At the ML-r2SCAN meta-GGA level, InCr2Se4 (space group No. 227) shows a B/G of 3.6. According to ML-r2SCAN+rVV10, Si15H10CsNO4 (space group No. 4) has a B/G of 1.6. At the ML-r2SCAN meta-GGA level, Cr3Ni3Pd (space group No. 194) shows a B/G of 1.9. According to ML-r2SCAN meta-GGA, LaPd2In (space group P63/mmc) has a B/G of 2.8. According to ML-r2SCAN meta-GGA, Ba3RuP3 (space group No. 62) has a B/G of 2.0. At the ML-r2SCAN meta-GGA level, AlZn7Si16 (space group Fd-3m) shows a B/G of 2.1. At the ML-r2SCAN meta-GGA level, Li2MgAg (space group No. 225) shows a B/G of 2.7. At the ML-r2SCAN+rVV10 level, YGaO3 (space group No. 148) shows a B/G of 2.8. At the ML-r2SCAN+rVV10 level, C15H10CsNO4 (space group No. 4) shows a B/G of 2.7. According to ML-r2SCAN meta-GGA, Ba2Sr6Mg3In3Pt (space group No. 8) has a B/G of 2.0. According to ML-r2SCAN meta-GGA, CaCoIr (space group C2/m) has a B/G of 2.3. At the ML-r2SCAN meta-GGA level, Ho3Cu4Sn4 (space group No. 71) shows a B/G of 1.6. According to ML-r2SCAN+U, Sr3Zr2NbO9 (space group P-3m1) has a B/G of 1.9. At the ML-r2SCAN meta-GGA level, Sr2Mg3Zn4 (space group No. 64) shows a B/G of 2.1. According to ML-r2SCAN meta-GGA, La2Si8NiMo2Pd4 (space group C2/m) has a B/G of 1.9. At the ML-r2SCAN meta-GGA level, LaIr2Sn9 (space group No. 164) shows a B/G of 2.2.